Crystal, Theory, Remark, Estimated Tauc band gap [eV]
amorphous Ag15S85 (at.%), ML-r2SCAN with HSE06's shift, a learned potential made the glass; this method failed a lab check, 1.36
amorphous (Nb2O5)0.639(GeO2)0.361, ML-r2SCAN with HSE06's shift, a learned potential made the glass; this method failed a lab check, 4.28
W69Ge6Si25 glass (at.%), ML-r2SCAN with HSE06's shift, a learned potential made the glass; this method failed a lab check, 2.91
amorphous (BaO)0.52(ZrO2)0.459(Al2O3)0.02, ML-r2SCAN with HSE06's shift, a learned potential made the glass; this method failed a lab check, 5.07
amorphous La31Sn17As46Sb6 (at.%), ML-r2SCAN with HSE06's shift, a learned potential made the glass; this method failed a lab check, 1.30
amorphous Ag25Ge16Se45S14 (at.%), ML-r2SCAN with HSE06's shift, a learned potential made the glass; this method failed a lab check, 1.09
amorphous Mo35Al30P23Ti12 oxide, ML-r2SCAN with HSE06's shift, a learned potential made the glass; this method failed a lab check, 4.20
amorphous Si76Ba24 oxynitride with 16% N, ML-r2SCAN with HSE06's shift, a learned potential made the glass; this method failed a lab check, 5.48
amorphous In13Sb6Te48S33 (at.%), ML-r2SCAN with HSE06's shift, a learned potential made the glass; this method failed a lab check, 0.69
amorphous Ge78Fe14B8 oxide, ML-r2SCAN with HSE06's shift, a learned potential made the glass; this method failed a lab check, 4.83
amorphous (HfO2)0.787(Al2O3)0.124(TiO2)0.09, ML-r2SCAN with HSE06's shift, a learned potential made the glass; this method failed a lab check, 4.40
amorphous Sn28Ta72, ML-r2SCAN with HSE06's shift, a learned potential made the glass; this method failed a lab check, 2.50
amorphous Hf0.85Ba0.15O0.74N0.74, ML-r2SCAN with HSE06's shift, a learned potential made the glass; this method failed a lab check, 3.18
amorphous Ga72As28 oxide, ML-r2SCAN with HSE06's shift, a learned potential made the glass; this method failed a lab check, 3.68
amorphous (TiO2)0.758(Y2O3)0.242, ML-r2SCAN with HSE06's shift, a learned potential made the glass; this method failed a lab check, 4.29
amorphous Zr0.68Al0.17Sr0.15O0.846N0.613, ML-r2SCAN with HSE06's shift, a learned potential made the glass; this method failed a lab check, 3.31
amorphous B74Ca26 oxide, ML-r2SCAN with HSE06's shift, a learned potential made the glass; this method failed a lab check, 7.00
amorphous Ga15Ge17Te68 (at.%), ML-r2SCAN with HSE06's shift, a learned potential made the glass; this method failed a lab check, 0.63
amorphous Y oxynitride with 63% N, ML-r2SCAN with HSE06's shift, a learned potential made the glass; this method failed a lab check, 2.72
amorphous Sb29Te20S51 (at.%), ML-r2SCAN with HSE06's shift, a learned potential made the glass; this method failed a lab check, 1.09
amorphous In20As44Se36, ML-r2SCAN with HSE06's shift, a learned potential made the glass; this method failed a lab check, 1.04
amorphous Al0.47Y0.22La0.17B0.14O0.6N0.6, ML-r2SCAN with HSE06's shift, a learned potential made the glass; this method failed a lab check, 3.88
amorphous (SiO2)0.548(ZnO)0.226(B2O3)0.075(WO3)0.151, ML-r2SCAN with HSE06's shift, a learned potential made the glass; this method failed a lab check, 4.77
amorphous (La2O3)0.62(Sc2O3)0.38, ML-r2SCAN with HSE06's shift, a learned potential made the glass; this method failed a lab check, 5.12